Surrogate-model predictions

Im-3m Cs(100) on Fm-3m Co2MnGa(100)
functional: ML-estimated r2SCAN+rVV10
ideal work of separation (W_sep): 1.13 J m-2

Ni₃Si(100)/MnSb(101̄1) stack
functional: ML-estimated r2SCAN+rVV10
ideal work of separation (W_sep): 3.44 J m-2

LaTe(100)/ScN(100) stack
functional: ML-estimated r2SCAN+rVV10
remark: this method failed a lab check: work of separation
ideal work of separation (W_sep): 0.83 J m-2

Ta(110)/Cu₂HgSiSe₄(110) stack
functional: ML-estimated r2SCAN+rVV10
remark: this method failed a lab check: work of separation
ideal work of separation (W_sep): 2.55 J m-2

Pd₇Se₂(001)/Pd₄Se(100) stack
functional: ML-estimated r2SCAN+rVV10
ideal work of separation (W_sep): 2.99 J m-2

YB₁₂(110)/Pd₇Se₂(001) stack
functional: ML-estimated r2SCAN+rVV10
ideal work of separation (W_sep): 3.01 J m-2

ZrRu(110)/CuInSe₂(101) stack
functional: ML-estimated r2SCAN+rVV10
remark: this method failed a lab check: work of separation
ideal work of separation (W_sep): 2.29 J m-2

Be(0001) on Ti-ended Ti5Si3(0001) (Mn5Si3 structure)
functional: ML-estimated r2SCAN+rVV10
remark: this method has passed no lab check, and failed one on pairs that react
separation work: 3.1 J m-2